Machine-learning estimates, not calculations

When the monoclinic Pt3Si(10-1)/inverse perovskite Ti3AlN(110) interface is calculated with surrogate r2SCAN+rVV10, the work of separation W_sep is 5.15 J m⁻².
When Pm-3m YbIn(111) on Fd-3m Ti2C(111) is calculated with surrogate r2SCAN+rVV10, the work of separation W_sep is 3.07 J m⁻².
We ran surrogate r2SCAN+rVV10 on the hexagonal perovskite Ba5Ta4O15(0001)/tetragonal Cu2CdGeSe4(103) interface and found that its work of separation W_sep is 0.42 J m⁻².
When the Au(001)/Sc-ended ScB2(11−21) interface is calculated with surrogate r2SCAN+rVV10 (remark: this method has passed no lab check, and failed one on pairs that react), the work of separation W_sep is 2.73 J m⁻².
When the orthorhombic CaTi2O4(021)/tetragonal NbP(103) interface is calculated with surrogate r2SCAN+rVV10, the work of separation W_sep is 2.84 J m⁻².
We ran surrogate r2SCAN+rVV10 on the hexagonal Cd(0001)/C11b TaNi2(110) interface and found that its work of separation W_sep is 2.47 J m⁻².
We ran surrogate r2SCAN+rVV10 on I4/mmm Hf3Te2(001) on Pnnm RuAs2(010) (remark: this method failed a lab check: work of separation) and found that its work of separation W_sep is 0.41 J m⁻².
We ran surrogate r2SCAN+rVV10 on the hcp Er(0001)/cubic CaSe(100) interface (remark: this method failed a lab check: work of separation) and found that its work of separation W_sep is 1.02 J m⁻².
When the cubic YMg(110)/monoclinic Al2O3(100) interface is calculated with surrogate r2SCAN+rVV10 (remark: this method failed a lab check: work of separation), the work of separation W_sep is 0.72 J m⁻².
When the monoclinic NbTe2(20-1)/hexagonal Ti2GaC(0001) interface is calculated with surrogate r2SCAN+rVV10, the work of separation W_sep is 2.51 J m⁻².
When the hexagonal Mg(0001)/β-Ta2N(11-2-1) interface is calculated with surrogate r2SCAN+rVV10, the work of separation W_sep is 2.55 J m⁻².
When I41/amd ThSiO4(100) on Cmcm CaSO4(100) is calculated with surrogate r2SCAN+rVV10, the work of separation W_sep is 1.33 J m⁻².
We ran surrogate r2SCAN+rVV10 on the palmierite-type Sr3V2O8(0001)/C54 RuAl2(101) interface and found that its work of separation W_sep is 0.73 J m⁻².
When the cubic CaSe(100)/rhombohedral KNdS2(10-11) interface is calculated with surrogate r2SCAN+rVV10, the work of separation W_sep is 0.36 J m⁻².
We ran surrogate r2SCAN+rVV10 on the trigonal PtSe2(0001)/hexagonal CaAgAs(0001) interface (remark: this method failed a lab check: work of separation) and found that its work of separation W_sep is 0.7 J m⁻².
We ran surrogate r2SCAN+rVV10 on Fm-3m Pb(100) on Pnma ZrPtGe(100) and found that its work of separation W_sep is 2.21 J m⁻².
When the hexagonal VB2(10-12)/cubic Ir(100) interface is calculated with surrogate r2SCAN+rVV10, the work of separation W_sep is 5.62 J m⁻².
When the Sr(111)/LiF(001) interface is calculated with surrogate r2SCAN+rVV10 (remark: this method failed a lab check: a work of adhesion's change between two substrates), the work of separation W_sep is 0.24 J m⁻².
When the hexagonal Pt2Ge(11-21)/body-centered cubic W(110) interface is calculated with surrogate r2SCAN+rVV10, the work of separation W_sep is 4.43 J m⁻².
When Pnma SrNbO3(010) on R-3m LiCoO2(10-14) is calculated with surrogate r2SCAN+rVV10 (remark: this method failed a lab check: work of separation), the work of separation W_sep is 2.56 J m⁻².
When Fm-3m Fe3Al(100) on Fm-3m BaO(100) is calculated with surrogate r2SCAN+rVV10 (remark: this method failed a lab check: work of separation), the work of separation W_sep is 1.49 J m⁻².
We ran surrogate r2SCAN+rVV10 on the tetragonal AgGaS2(110)/tetragonal Ga2Te5(101) interface and found that its work of separation W_sep is 0.83 J m⁻².
We ran surrogate r2SCAN+rVV10 on the hexagonal Cr2AlC(0001)/body-centered cubic Ta(100) interface and found that its work of separation W_sep is 4.78 J m⁻².
When the hexagonal Cd(0001)/ε-GaSe(0001) interface is calculated with surrogate r2SCAN+rVV10 (remark: this method failed a lab check: work of separation), the work of separation W_sep is 0.36 J m⁻².